Predictions of a model fitted to DFT for known or invented materials:

[ML-r2SCAN] ZnPd2Ba4 (#8): Drude plasma energy ħΩ_p = 1.72 eV
[ML-HSE06] Cs2TlAl3F12 (R-3m), F vacancy (remark: further charges may be stable): (+1/0) CTL above the VBM = 5.17 eV
[ML-r2SCAN+U] TlVAgSe2O8 (Ama2) (remark: without LO-TO splitting): highest phonon wavenumber at q = 0 (without LO–TO splitting) = 902 cm⁻¹
[ML-r2SCAN+rVV10] In2Cs2SiS6 (#140), (100) face: IP = 5.85 eV
[ML-r2SCAN+rVV10] Ge0.42Sb0.07Se0.51 glass (remark: a learned potential made the glass): modulus of elasticity in tension = 27.8 GPa
[ML-r2SCAN] Rh5GeAs (P63cm), (10-10) surface: work function Φ = 4.77 eV
[ML-HSE06 with spin–orbit coupling] Al0.6875Ga0.3125As/In0.6875Al0.1875Ga0.125P heterojunction on a (001) GaAs substrate (remark: this method failed a lab check): VBO (Al0.6875Ga0.3125As relative to In0.6875Al0.1875Ga0.125P) = 0.14 eV
[ML-r2SCAN] Sn0.3Si0.35As0.11Se0.24 glass (remark: a learned potential made the glass): dielectric constant κ (static) = 20.7